Please note that all values here are machine-learned estimates of the indicated method's results, not actual calculations or measurements. Some random noise has been added.

Here the relaxed separation work for Ti(0001) on ZnF2(100) (rutile structure) with 6.8 S atoms per square nanometre trapped beneath the film (remark: not checked against measurements) is given by ML-estimated r2SCAN as 1.4 J/m².
In the ML-estimated r2SCAN description of the Cr(110)-on-rhombohedral oxyfluoride-type YOF(0001) interface carrying 6.0 atoms/nm² of S (remark: not checked against measurements), the relaxed work of separation (impurity left on the energetically preferred surface) is 0.1 J/m2.
Within ML-estimated r2SCAN, the relaxed separation work (lower of the values for leaving the impurity on the film or on the substrate) for the Ag(001)/tungsten carbide-type TaN(10-10) boundary decorated with Cl at a dose of 1.1e15 cm^-2 (remark: not checked against measurements) comes to 0.54 J/m².
With exchange and correlation described by ML-estimated r2SCAN+rVV10, the relaxed work of separation (impurity left on the energetically preferred surface) for the Sn(100)/CoSi2(111) (fluorite structure) junction incorporating 1 ML of S (remark: this method has passed no lab check, and failed one on pairs that react) is 1.11 J/m2.
The ML-estimated r2SCAN+rVV10 result for the separation energy per unit area (after relaxation, impurity kept on the side that minimizes the energy) of Al3Sc(111)/VSi-ended A15-type V3Si(001) with 0.55 ML of N between film and substrate (remark: this method has passed no lab check, and failed one on pairs that react) is about 2.6 J/m2.
The ML-estimated r2SCAN+rVV10 functional places the separation energy per unit area (after relaxation, impurity kept on the side that minimizes the energy) for an interface holding 1.3e15 atoms/cm² of N between Al(111) and B-ended VB2(0001) (aluminium diboride structure) (remark: this method has passed no lab check, and failed one on pairs that react) at 1.5 J/m2.
The ML-estimated r2SCAN+rVV10 prediction for the work of separation after relaxation of the Ba(110)/Y-ended aluminium diboride-type YB2(11-21) interface with a sheet density of 5.4e14 H atoms per cm² (remark: this method has passed no lab check, and failed one on pairs that react) is 1.4 J/m².
The relaxed separation work for Na(110)/rhombohedral perovskite-type LaAlO3(11-20) with 3.7 atoms of N per square nanometre between film and substrate (remark: not checked against measurements), according to ML-estimated r2SCAN, is 1.0 J/m².
[ML-estimated r2SCAN] The relaxed separation work for the Ni(111)/Hf-ended SrHfO3(010) (orthorhombic perovskite structure) stack with O at an areal density of 10.0 nm^-2 between the layers (remark: not checked against measurements) is 0.68 J/m².
Within ML-estimated r2SCAN, the work of separation (relaxed separated slabs minus the joined interface, per unit area, with the impurity on its preferred side) for the Bi(0001)/TiSi2(010) (C49 structure) boundary decorated with 1.2e15 Cl atoms per square centimetre (remark: not checked against measurements) comes to 0.3 J/m².
Checked the ML-estimated r2SCAN+rVV10 relaxed separation work (lower of the values for leaving the impurity on the film or on the substrate) for Sn(100) on Hf-ended SrHfO3(101) (orthorhombic perovskite structure) with S at a coverage of 1/4 ML trapped beneath the film (remark: this method failed a lab check: a work of adhesion's change between two substrates) and got about 0.72 J/m².
For a system consisting of Cr(110) deposited over 0.83 ML of F on rutile-type GeO2(110) (remark: this method failed a lab check: a work of adhesion's change between two substrates), the ML-estimated r2SCAN+rVV10 relaxed separation work (lower of the values for leaving the impurity on the film or on the substrate) is 0.3 J/m².
Note on the Re(0001)/tugarinovite-type MoO2(010) boundary decorated with O at an areal density of 6.2 nm^-2 (remark: not checked against measurements): interfacial work of separation (both surfaces relaxed, impurity retained by the one that binds it more strongly) with ML-estimated r2SCAN is 1.0 J/m².
The ML-estimated r2SCAN value of the film-substrate work of separation (including relaxation, with the impurity remaining on the surface where it is more stable) for a film of Co(0001) on lithiophosphate-type Li3PO4(110) with O at 1/3 monolayer coverage at the interface (remark: not checked against measurements) is 0.5 J/m².
The predicted work of separation after relaxation for the interface between TiN(001) and HfSi(111) (FeB structure) containing 3.1 Cl atoms per square nanometre (remark: this method has passed no lab check, and failed one on pairs that react), using ML-estimated r2SCAN+rVV10, is 0.6 J/m2.
If ML-estimated r2SCAN+rVV10 is used for Ag(111) on baddeleyite-type HfO2(001) with O impurities at 1.2e15 cm⁻² where the two meet (remark: this method failed a lab check: a work of adhesion's change between two substrates), the resulting impurity-modified work of separation is 1.3 J/m2.
